Estimated by a model fitted to DFT

compound & functional & remark & work of separation [J/m²] \\
\hline
Cu(001)–Ca-ended orthorhombic perovskite-type CaTiO3(010) interface & ML-predicted r2SCAN+rVV10 & this method failed a lab check: a work of adhesion's change between two substrates & 0.95 \\
film of I4/mmm TiH2(101) on Pna21 MgSiN2(100) & ML-predicted r2SCAN+rVV10 & this method failed a lab check: work of separation & 1.61 \\
film of I4/mcm Mo2B(211) on Fm-3m NaBr(100) & ML-predicted r2SCAN+rVV10 & this method failed a lab check: work of separation & 0.67 \\
film of Fd-3m YNi2(111) on Cmc21 Si2N2O(010) & ML-predicted r2SCAN+rVV10 & this method failed a lab check: work of separation & 3.51 \\
Fe(110)–Li-ended γ-LiAlO2-type LiAlO2(101) interface & ML-predicted r2SCAN+rVV10 & this method failed a lab check: a work of adhesion's change between two substrates & 1 \\
film of P63/mmc Ti(0001) on F-43m ZnTe(100) & ML-predicted r2SCAN+rVV10 & this method failed a lab check: work of separation & 2.15 \\
Fm-3m Ni(100) on I4/mmm Bi2O2Se(103) & ML-predicted r2SCAN+rVV10 & this method failed a lab check: work of separation & 2.01 \\
film of Fddd TiSi2(001) on Pnma TiSi(001) & ML-predicted r2SCAN+rVV10 & - & 2.78 \\
P6/mmm YbSi2(11-20) on P63/mmc NiAs(10-11) & ML-predicted r2SCAN+rVV10 & - & 2.21 \\
R-3 BaSnF6(01-12) on I-42m Ag2BaGeS4(001) & ML-predicted r2SCAN+rVV10 & - & 0.41 \\
film of Pm-3m ScPt(110) on Pm-3m HfRu(100) & ML-predicted r2SCAN+rVV10 & - & 3.99 \\
film of Pca21 CoAsS(100) on Fd-3m MgAl2O4(100) & ML-predicted r2SCAN+rVV10 & - & 1.59 \\
film of I41/amd MoB(001) on Fm-3m Pd(110) & ML-predicted r2SCAN+rVV10 & - & 4.2 \\
Fm-3m Pt(111) on Pnma NdRhO3(011) & ML-predicted r2SCAN+rVV10 & this method failed a lab check: work of separation & 2.38 \\
film of I-42d SiO2(001) on Fm-3m SrS(100) & ML-predicted r2SCAN+rVV10 & - & 1.22 \\
F-43m ZnSe(111)A on Immm Sr2PdO3(001) & ML-predicted r2SCAN+rVV10 & - & 0.83 \\